orthorhombic LaCrO3(001)/orthorhombic YFeO3(100), coincidence cell 2 by ML-r²SCAN+rVV10 (remark: this method failed a lab check) => work of interfacial separation 3.42 J/m2
Mg(0001) on YOF(01$\bar{1}$2) by ML-r²SCAN+rVV10 (remark: this method failed a lab check) => work of interfacial separation 0.51 J/m2
SiC(110) (F$\bar{4}$3m) on RuAl(110), lattice match 2 by ML-r²SCAN+rVV10 (remark: this method failed a lab check) => work of interfacial separation 4.18 J/m2
YGa$_2$(0001) on PtS(112) by ML-r²SCAN+rVV10 (remark: this method failed a lab check) => work of interfacial separation 3.34 J/m2